Learned estimates of DFT results for materials that may not exist (not first-principles results)

formula  theory  remark  result
AlP₀.₇₅As₀.₂₅/In₀.₁₈₇₅Ga₀.₈₁₂₅As₀.₅₆₂₅Sb₀.₄₃₇₅ heterojunction, (001) orientation, at the in-plane lattice constant of Si  ML-HSE06 + spin-orbit coupling  this method failed a lab check  conduction band offset of In₀.₁₈₇₅Ga₀.₈₁₂₅As₀.₅₆₂₅Sb₀.₄₃₇₅ with respect to AlAs₀.₂₅P₀.₇₅ 0.29 eV
Si0.0625Ge0.9375/Si0.6875Ge0.28125Sn0.03125 on Ge(110)  ML-HSE06 + spin-orbit coupling  this method failed a lab check  conduction band offset of Si₀.₆₈₇₅Ge₀.₂₈₁₂₅Sn₀.₀₃₁₂₅ with respect to Si₀.₀₆₂₅Ge₀.₉₃₇₅ -0.23 eV
In0.5Al0.125Ga0.375As0.6875P0.3125/In0.25Al0.75P on GaAs(001)  ML-HSE06 + spin-orbit coupling  this method failed a lab check  conduction band offset of In₀.₂₅Al₀.₇₅P with respect to In₀.₅Al₀.₁₂₅Ga₀.₃₇₅As₀.₆₈₇₅P₀.₃₁₂₅ 0.04 eV
InP₀.₂₅As₀.₇₅/Hg₀.₅₆₂₅Cd₀.₄₃₇₅Se₀.₉₃₇₅Te₀.₀₆₂₅ heterojunction, (001) orientation, at the in-plane lattice constant of GaSb  ML-HSE06 + spin-orbit coupling  this method failed a lab check  conduction band offset of Hg₀.₅₆₂₅Cd₀.₄₃₇₅Se₀.₉₃₇₅Te₀.₀₆₂₅ with respect to InAs₀.₇₅P₀.₂₅ -0.34 eV